Estimates, from a fitted model

CuHg3Sb2Cl3 | ML-estimated volume per atom | 27 Å³ per atom
The reference value for the ML-estimated volume per atom of Rb2In2P2O9 is 14.46 Å³ per atom.
Summary
SiNiO3
ML-estimated volume per atom V₀: 10.41 Å³
One useful number: Er0.8Y0.2Cu2Si2 has an ML-estimated volume per atom of 15.73 Å^3.
The ML-estimated mean atomic volume of sodium permanganate (NaMnO4) is 14.41 Å³.
Al2CBr2 -> ML-estimated volume per atom: 21.9 Å³
Update: AlH6P6BrO2 ML-estimated volume per atom is 16.4 Å³ per atom.
Among its properties, CuH8C4TeClS has an ML-estimated atomic volume of 11.89 Å³.
CsFe3Se8S21 (ML-estimated average volume per atom: 25.6 Å³)
Recall: the ML-estimated atomic volume Ω of IrCo2 is 11.94 Å³.
The tabulated ML-estimated atomic volume of Cs2VSiO5 is 17.77 Å³.
Properties of RuGe5O2N4H6Cl
ML-estimated atomic volume: 14.1 Å³